Task: estimate the ML-r2SCAN+rVV10 result for NiS(101̄1)/HfSi₂(010) (remark: this method failed a lab check).
Answer: work of separation 2.8 J/m²

Q: What does ML-r2SCAN+rVV10 give for Rh(100)/Zn(0001) (remark: this method failed a lab check)?
A: The work of separation is 4.0 J/m².

Q: What does ML-r2SCAN+rVV10 give for Ni₃Ge(111)/PrAlO₃(101̄1), coincidence cell 2 (remark: this method failed a lab check)?
A: The work of separation is 1.0 J/m².

Task: estimate the ML-r2SCAN+rVV10 result for Pd(111)/MgSb₂O₆(101) (remark: this method failed a lab check).
Answer: work of separation 1.5 J/m²

Task: estimate the ML-r2SCAN+rVV10 result for AcBr₃(112̄0)/LaOS(111) (remark: this method failed a lab check).
Answer: work of separation 0.4 J/m²

Task: estimate the ML-r2SCAN+rVV10 result for Pt₃Ge₂(100)/Ru(0001), coincidence cell 3 (remark: this method failed a lab check).
Answer: work of separation 3.9 J/m²

Task: estimate the ML-r2SCAN+rVV10 result for V₃Ge(100)/CsAu(110) (remark: this method failed a lab check).
Answer: work of separation 1.4 J/m²

Task: estimate the ML-r2SCAN+rVV10 result for Ti₂GaN(0001)/cubic GeTe(100) (remark: this method failed a lab check).
Answer: work of separation 3.1 J/m²

Task: estimate the ML-r2SCAN+rVV10 result for LaBi(100)/RuTe₂(111) (remark: this method failed a lab check).
Answer: work of separation 1.2 J/m²

Task: estimate the ML-r2SCAN+rVV10 result for CuAlSe₂(110)/NaInSe₂(101̄4) (remark: this method failed a lab check).
Answer: work of separation 0.6 J/m²

Q: What does ML-r2SCAN+rVV10 give for PdS(101)/Cs₂PtCl₆(111) (remark: this method failed a lab check)?
A: The work of separation is 0.3 J/m².

Q: What does ML-r2SCAN+rVV10 give for Fm-3m ThN(100) on F-43m AlP(110) (remark: this method failed a lab check)?
A: The work of separation is 1.6 J/m².

Q: What does ML-r2SCAN+rVV10 give for Al(111)/TlSi₂(111) (Fm3̄m) (remark: this method failed a lab check)?
A: The work of separation is 1.3 J/m².

Q: What does ML-r2SCAN+rVV10 give for CoSi₂(110)/Y₄C₅(110) (remark: this method failed a lab check)?
A: The work of separation is 2.3 J/m².

Q: What does ML-r2SCAN+rVV10 give for ScAl₃(100)/PtGe(001), coincidence cell 2 (remark: this method failed a lab check)?
A: The work of separation is 2.4 J/m².

Q: What does ML-r2SCAN+rVV10 give for Co₂MnSi(111)/WB(001) (remark: this method failed a lab check)?
A: The work of separation is 5.1 J/m².